# Properties predicted by machine learning for materials that may not exist (not first-principles results)

We ran ML-r2SCAN on Mg5Au4Zn2 (space group C2/m) and found that its E_f is -0.43 eV per atom. We ran ML-r2SCAN+rVV10 with HSE06 band edges on Pm-3m HoTl(100) on P63mc AlN(10-10), fit 4 (remark: this method failed a lab check; 4f levels left out) and found that its ΦBn is 2.31 eV. When InAsSe3 (space group R3m) (temperature: 300) is calculated with ML-r2SCAN+rVV10, the κL (avg., isotopically pure, 300 K, r2SCAN-BTE) is 1.08 W/m-K. We ran ML-r2SCAN+rVV10 on 56HfO2·27SiO2·17SrO glass (remark: a learned potential made the glass) and found that its mass density (ρ) is 6.59 g cm⁻³.